Surrogate-model predictions

ML-r²SCAN gives interstitial La diffusion in yttrium fluoride in Pnma (orthorhombic, triply positive) a migration barrier of 1.98 eV.
estimated r²SCAN gives Cd migration by the interstitial mechanism in Y3Al5O12 in Ia-3d (garnet, charge 0) a migration barrier of 0.53 eV.
ML-HSE06 predicts that Te migration by the vacancy mechanism in Ge in Fd-3m (diamond-cubic, on Ge's site, paired with a vacancy of Ge, charge -1) has a migration barrier of 1.08 eV.
estimated r²SCAN predicts that interstitial O diffusion in indium phosphide in F-43m (zinc-blende, doubly negative) has a migration barrier of 1.86 eV.
ML-r²SCAN predicts that vacancy-assisted diffusion of substitutional Cl on O sites in alumina in R-3c (corundum, singly negative) has a migration barrier of 5.25 eV.
ML-r²SCAN predicts that Pt migration by the interstitial mechanism in BeO in P63mc (wurtzite, charge +1) has a migration barrier of 1.1 eV.
estimated HSE06 predicts that interstitial Fe diffusion in zirconia in P2$_{1}$/c (monoclinic, singly positive) has a migration barrier of 2.75 eV.
estimated HSE06 predicts that interstitial Sr diffusion in cuprous oxide in Pn-3m (cuprite, doubly positive) has a migration barrier of 0.44 eV.
estimated r²SCAN gives interstitial As diffusion in germanium dioxide in P4$_{2}$/mnm (rutile, net charge +5) a migration barrier of 1.17 eV.
ML-estimated HSE06 gives interstitial Sn diffusion in yttrium oxyfluoride in R-3m (rhombohedral, net charge 0) a migration barrier of 1.47 eV.
estimated r²SCAN gives interstitial Te diffusion in disilicon dinitride oxide in Cmc2$_{1}$ (orthorhombic, doubly positive) a migration barrier of 0.97 eV.
estimated r²SCAN gives interstitial Co diffusion in silicon carbide in P6$_{3}$mc (4H, triply positive) a migration barrier of 3.19 eV.
estimated r²SCAN predicts that interstitial C diffusion in zinc oxide in P6$_{3}$mc (wurtzite, net charge 0) has a migration barrier of 1.76 eV.
estimated HSE06 predicts that W migration by the interstitial mechanism in ZnTe in F-43m (zinc-blende, charge +1) has a migration barrier of 1.2 eV.
estimated r²SCAN predicts that interstitial Zr diffusion in lithium tantalate in R3c (rhombohedral, doubly positive) has a migration barrier of 1.9 eV.
ML-estimated r²SCAN gives vacancy-assisted diffusion of substitutional Zr on Si sites in titanium disilicide in Fddd (C54) a migration barrier of 1.51 eV.